{"compound": "ordered BeZn₀.₅Cd₀.₅HgSe₂S", "space_group": "Imm2", "method": "ML-G0W0 with spin-orbit coupling", "predicted band gap [eV]": 1.90}
{"compound": "Sr₁₀Mg₆Ta₃Ru₃O₁₇", "space_group": "R3m", "method": "ML-r2SCAN meta-GGA", "bulk modulus [GPa]": 128}
{"compound": "Al₂(CN₂)₃", "space_group": "R3̄c", "system": "N_Al", "method": "ML-HSE06 hybrid DFT", "remark": "further charges may be stable", "transition level above valence band (+1/0) [eV]": 0.63}
{"compound": "amorphous Ga₈Ge₁₃Sb₂₇Se₅₂", "method": "an ML model of a learned potential", "density [g/cm³]": 5.07}
{"compound": "amorphous Al₁₂Te₂₇Zr₆₁", "method": "ML-r2SCAN with HSE06's shift", "remark": "a learned potential made the glass; this method failed a lab check", "predicted Tauc gap [eV]": 2.47}
{"compound": "iridium oxide (110) deposited on strontium zinc oxide (001)", "method": "ML-r2SCAN+rVV10 with HSE06 band edges", "remark": "this method failed a lab check", "electron barrier [eV]": 1.87}
{"compound": "amorphous Al₀.₆₅Si₀.₃₅OxNy (N/(N+O) = 0.41)", "method": "ML-r2SCAN+rVV10", "remark": "a learned potential made the glass", "formation energy [eV/atom]": -2.29}
{"compound": "GaAs₁₋ₓPₓ (x = 0.3125)–ZnS₁₋ₓTeₓ (x = 0.125) heterointerface, strained to GaAs (001)", "method": "ML-HSE06 + spin-orbit coupling", "remark": "this method failed a lab check", "hole barrier from the first layer into the second [eV]": 0.78}